Machine-learning estimates, not calculations

zircon-type CaCrO$_{4}$(100) on top of orthorhombic Ag$_{3}$PS$_{4}$(010) by ML-estimated r2SCAN+rVV10 => interfacial work of separation 0.6 J m-2
cubic LaMg(110) on top of rhombohedral KHoS$_{2}$(10$\bar{1}$4) by ML-estimated r2SCAN+rVV10 (remark: this method failed a lab check: work of separation) => interfacial work of separation 1.2 J m-2
tetragonal TiH$_{2}$(101) on top of chalcopyrite MgGeAs$_{2}$(110) by ML-estimated r2SCAN+rVV10 (remark: this method failed a lab check: work of separation) => interfacial work of separation 1.2 J m-2
F-43m BAs(111)B on Pnnm OsSb2(010) by ML-estimated r2SCAN+rVV10 => interfacial work of separation 1.9 J m-2
P4/mmm MnPd(101) on P-43m Cu3NbSe4(110) by ML-estimated r2SCAN+rVV10 (remark: this method failed a lab check: work of separation) => interfacial work of separation 1.5 J m-2
cubic ZnSe$_{2}$(110) on top of cubic MgSe$_{2}$(110) by ML-estimated r2SCAN+rVV10 => interfacial work of separation 1.4 J m-2
Ba(110) on PbWO4(001) (scheelite structure) by ML-estimated r2SCAN+rVV10 (remark: this method failed a lab check: a work of adhesion's change between two substrates) => interfacial work of separation 1.3 J m-2
cubic BaNbO$_{3}$(100) on top of tetragonal ThOSe(001) by ML-estimated r2SCAN+rVV10 (remark: this method failed a lab check: work of separation) => interfacial work of separation 1.3 J m-2
bcc W(110) on top of cubic Si(111) by ML-estimated r2SCAN+rVV10 (remark: this method failed a lab check: work of separation) => interfacial work of separation 3.8 J m-2
Re(0001)/fluorite-type CoSi$_{2}$(110) by ML-estimated r2SCAN+rVV10 (remark: this method has passed no lab check, and failed one on pairs that react) => interfacial work of separation 4.6 J m-2
hexagonal Ti$_{5}$Si$_{3}$(10$\bar{1}$0) on top of hexagonal TiB$_{2}$(10$\bar{1}$2) by ML-estimated r2SCAN+rVV10 => interfacial work of separation 4.3 J m-2
hexagonal Ru(0001) on top of tetragonal RbN$_{3}$(100) by ML-estimated r2SCAN+rVV10 (remark: this method failed a lab check: work of separation) => interfacial work of separation 0.8 J m-2